Machine-learning estimates, not calculations

[ML-estimated r²SCAN+rVV10] tin dioxide (110)/rubidium auride (110) stack: separation work = 1.2 J/m2
[ML-estimated r²SCAN+rVV10] yttrium antimonide (100)/niobium(110) stack: separation work = 2.2 J/m2
[ML-estimated r²SCAN+rVV10] cesium bromide (100)/gallium antimonide (100) stack: separation work = 0.6 J/m2
[ML-estimated r²SCAN+rVV10] dysprosium dihydride (110)/SrBi₂O₄(100) stack (remark: this method failed a lab check: work of separation): separation work = 0.7 J/m2
[ML-estimated r²SCAN+rVV10] NaInS₂(101̄4)/lead selenide (100) stack: separation work = 0.4 J/m2
[ML-estimated r²SCAN+rVV10] rhombohedral germanium telluride (112̄0)/KErS₂(101̄4) stack: separation work = 0.5 J/m2
[ML-estimated r²SCAN+rVV10] holmium(0001)/SrZn₂P₂(0001) stack (remark: this method failed a lab check: work of separation): separation work = 2.3 J/m2
[ML-estimated r²SCAN+rVV10] LiPb(112̄0)/nickel monoaluminide (110) stack: separation work = 1.5 J/m2
[ML-estimated r²SCAN+rVV10] Nb₅Ge₃(110)/V₃Ge(100) stack: separation work = 4 J/m2
[ML-estimated r²SCAN+rVV10] Fm-3m LaMg3(100) on P2/c MgWO4(110) (remark: this method failed a lab check: work of separation): separation work = 1.5 J/m2
[ML-estimated r²SCAN+rVV10] zirconium(101̄0)/HoHg(100) stack: separation work = 2.8 J/m2
[ML-estimated r²SCAN+rVV10] titanium nickel tin (110)/red lead (110) stack: separation work = 1.9 J/m2
[ML-estimated r²SCAN+rVV10] platinum(111) on top of niobium monoboride (111) (CrB type) (remark: this method has passed no lab check, and failed one on pairs that react): ideal work of separation (W_sep) = 4.9 J/m2
[ML-estimated r²SCAN+rVV10] SrHg(110)/neodymium nitride (100) stack (remark: this method failed a lab check: work of separation): separation work = 0.9 J/m2
[ML-estimated r²SCAN+rVV10] molybdenum(110) on top of yttrium orthoaluminate (010) (orthorhombic perovskite type) (remark: this method failed a lab check: a work of adhesion's change between two substrates): ideal work of separation (W_sep) = 2.8 J/m2
[ML-estimated r²SCAN+rVV10] trivanadium silicide (110)/sodium iodide (110) stack (remark: this method failed a lab check: work of separation): separation work = 1 J/m2
[ML-estimated r²SCAN+rVV10] nickel carbide (011̄2)/Cu₃Al(100) stack: separation work = 4 J/m2
[ML-estimated r²SCAN+rVV10] ditantalum nitride (101̄0)/tungsten disilicide (001) stack: separation work = 4.2 J/m2
[ML-estimated r²SCAN+rVV10] monoclinic HZO(102) [ferroelectric hafnia (210)]/hafnium oxide (011) [Pbca] stack: separation work = 3.5 J/m2
[ML-estimated r²SCAN+rVV10] LaGa₂(101̄2)/magnesium(101̄0) stack: separation work = 1.5 J/m2
[ML-estimated r²SCAN+rVV10] Nb₆C₅(111̄)/tantalum nitride (101̄0) [P6̄m2] stack: separation work = 2.5 J/m2
[ML-estimated r²SCAN+rVV10] P63/mmc TiSe(10-10) on Pmc21 AlInN2(110) [wurtzite (10-10)] (remark: this method failed a lab check: work of separation): separation work = 1.6 J/m2
[ML-estimated r²SCAN+rVV10] Ca₄P₂O(001)/strontium disulfide (001) stack: separation work = 1.1 J/m2
[ML-estimated r²SCAN+rVV10] zirconium diboride (112̄0)/zirconium dihydride (101) stack: separation work = 3.6 J/m2